In place of calculations or measurements, all entries below give a machine-learned model's estimate of what the named method would yield. Some random noise has been added.

As for the Os/Si(001) interface with a single P atom replacing Si (remark: an idealized interface), the segregation energy with surrogate r2SCAN comes out at -0.5 eV.
In surrogate r2SCAN, the relaxed adhesion energy (work per area to split the interface, minimized over which surface keeps the impurity) associated with the Pt3Sn(111)/TiC(001) (rock salt structure) junction incorporating 9.3 H atoms per square nanometre (remark: not checked against measurements) is 1.17 J/m².
System: the Fe_i defect next to the S-on-N substitution in GaN (P63mc); functional: surrogate HSE06; pair binding strength (energy by which the neutral pair lies below its separate neutral constituents): 0.67 eV.
The separation energy per unit area (after relaxation, impurity kept on the side that minimizes the energy) obtained with surrogate r2SCAN+rVV10 for molybdenum disilicide-type MoSi2(110) covered first with Cr at a coverage of 0.62 ML and then with Zn(0001) (remark: this method has passed no lab check, and failed one on pairs that react) is 3.8 J/m².
Method: surrogate r2SCAN; property: bulk-to-interface segregation energy; structure: the B-on-Ge substitution at the interface that Ge(001) forms with Y2Au (remark: an idealized interface); value: -0.8 eV.
What does surrogate HSE06 give for the binding energy (drop in energy from two distant neutral defects to one neutral pair) of the W_Ge substitutional defect and substitutional Ta on the Ge site on neighbouring sites in GeO2 (P3121)? 2.4 eV.
If surrogate HSE06 is used for a single Ta interstitial immediately neighbouring S at a site normally held by As in BAs, the resulting binding energy (drop in energy from two distant neutral defects to one neutral pair) is 0.73 eV.
System: the Br-on-O substitution directly beside the Sb-on-O substitution in SnO; functional: surrogate HSE06; complex binding energy (sum of the two neutral formation energies minus that of the neutral pair): 0.67 eV.
For a system consisting of Zr at an interstitial site at the junction of Nb3In and Si(111) (remark: an idealized interface), the surrogate r2SCAN segregation energy (minimum dopant energy over interface sites minus its energy within the semiconductor) is -3.0 eV.
For a system consisting of SnO2(101) (rutile structure) coated with Ag(001), with a sheet density of 4.9e14 F atoms per cm² at the boundary (remark: this method failed a lab check: a work of adhesion's change between two substrates), the surrogate r2SCAN+rVV10 work of separation (relaxed, with the impurity staying on whichever surface gives the lower energy) is about 1.6 J/m2.
The short answer is that the surrogate r2SCAN work of separation for Co(0001) deposited over B at an areal density of 13.2 nm^-2 on TiO2-ended SrTiO3(001) (cubic perovskite structure) (remark: not checked against measurements) is 2.36 J/m².
Property: neutral-pair binding energy; system: Cl at an interstitial site as a nearest neighbour of interstitial Fe in rutile TiO2; surrogate HSE06 value: 2.87 eV.
